Estimated by a model fitted to DFT

Calculations on Al on Ge's site next to Te on O's site in rutile GeO2 with ML-predicted HSE06 yield a pair binding energy for a Fermi level at the valence band's top of 2.42 eV.

Calculations on Al on the Zr sublattice directly beside Na at an interstitial site in HfZrO4 (Pc) (an ordered alloy) with ML-predicted HSE06 yield a neutral binding energy of 5.18 eV.

With ML-estimated HSE06, we obtain for the P_Si substitutional defect adjacent to a single Ge interstitial in zinc-blende SiGe (F-43m) (an ordered alloy) a binding energy (positive if they attract) (P_Si(+1) + Ge_i(+2) → P_Si–Ge_i(+3)) of -0.62 eV.

Calculations on a nearest-neighbor pair of a molybdenum atom occupying an aluminum site and a lanthanum atom occupying an aluminum site in zinc-blende AlAs (F-43m) with ML-predicted HSE06 yield a binding energy (positive if they attract) (La_Al(0) + Mo_Al(0) → La_Al–Mo_Al(0)) of 0.14 eV.

Calculations on interstitial Be paired with interstitial Be in beta-Si3N4 with ML-estimated HSE06 yield a neutral binding energy of 1.32 eV.

Calculations on a complex of one Mn atom in an interstitial position and an interstitial Cu atom at nearest-neighbour separation in silicon with ML-HSE06 yield a neutral-state association energy of 0.87 eV.

With ML-estimated HSE06, we obtain for the Ga_Zn-Be_i complex in InGaZnO4 (P2/m) (an ordered alloy) an energy released by the reaction Ga_Zn(+1) + Be_i(+2) → Ga_Zn–Be_i(+3) of -1.02 eV.

With ML-estimated HSE06, we obtain for the As_Zn-C_i complex in wurtzite ZnO a pair binding energy (As_Zn(+2) + C_i(+1) → As_Zn–C_i(+3)) of 0.05 eV.

With estimated HSE06, we obtain for one As atom in place of a host O atom adjacent to an empty O lattice site in alpha-quartz SiO2 (P3221) a binding energy (positive if they attract) (As_O(0) + v_O(0) → As_O–v_O(0)) of 1.46 eV.

With estimated HSE06, we obtain for the N_S-V_Zn complex in zinc-blende ZnS a binding energy (attraction positive) for N_S(+1) + v_Zn(+1) → N_S–v_Zn(+2) of 1.76 eV.

With ML-estimated HSE06, we obtain for P on the In sublattice in the first coordination shell of substitutional N on the O site in bixbyite In2O3 a complex binding energy for total charge +5 of 0.14 eV.

With surrogate HSE06, we obtain for a Li_Zr substitution paired with a H_i interstitial in baddeleyite (ZrO2) a binding energy (positive if they attract) (Li_Zr(-3) + H_i(+1) → Li_Zr–H_i(-2)) of 1.46 eV.

With surrogate HSE06, we obtain for the C_N substitutional defect immediately neighbouring Hf substituting for Ga in wurtzite GaN a binding energy for E_F pinned at the valence band's top of -0.29 eV.

Calculations on the Si-on-Hf substitution with a single B atom replacing Hf as its nearest neighbour in monoclinic HfO2 with ML-estimated HSE06 yield a binding energy when E_F lies at the conduction band's bottom of -0.05 eV.

Calculations on Ba substituting for Ga paired with Li on the Ga sublattice at nearest-neighbour distance in β-Ga2O3 (C2/m) with ML-predicted HSE06 yield a binding energy of the +1 complex of 2.33 eV.

Calculations on Te occupying one Ge site next to P on the Ge sublattice in germanium with ML-predicted HSE06 yield a complex binding energy with E_F at the conduction band's bottom of 0.33 eV.

Calculations on N substituting for O paired with Cu at an interstitial site at nearest-neighbour distance in cubic Y2O3 (Ia-3) with ML-estimated HSE06 yield a binding energy associated with N_O(0) + Cu_i(+1) → N_O–Cu_i(+1) of 0.94 eV.

Calculations on the B_Ga-Se_P complex in zinc-blende GaP with ML-estimated HSE06 yield a binding energy for all-neutral constituents of -0.02 eV.

With estimated HSE06, we obtain for an extra, interstitial H atom paired with an extra, interstitial N atom in 2H-WS2 (P63/mmc) a complex binding energy for total charge 0 of 2.6 eV.

With ML-estimated HSE06, we obtain for the Fe-on-Al substitution directly beside Ca occupying one Al site in alpha-Al2O3 (R-3c) a defect-pair binding energy for Ca_Al(-1) + Fe_Al(0) → Ca_Al–Fe_Al(-1) of 0.24 eV.

With ML-predicted HSE06, we obtain for a complex of one Se atom in place of a host O atom and Ca substituting for Ti at nearest-neighbour separation in rutile TiO2 a E_B (neutral) of 1.79 eV.

Calculations on a nearest-neighbor pair of a Na atom occupying an Al site and Cd in place of one Al atom in wurtzite AlN (P63mc) with surrogate HSE06 yield a binding energy of the complex formed via Cd_Al(0) + Na_Al(+1) → Cd_Al–Na_Al(+1) of 0.37 eV.

Calculations on Ca on Ga's site next to Si on Ga's site in zinc-blende GaAs with ML-predicted HSE06 yield a binding energy of the pair in charge state 0 of 0.38 eV.

Calculations on a S_F substitution next to a F atom at an interstitial site in CaF2 (Fm-3m) with ML-HSE06 yield a binding energy with the Fermi level at the conduction band's bottom of 0.16 eV.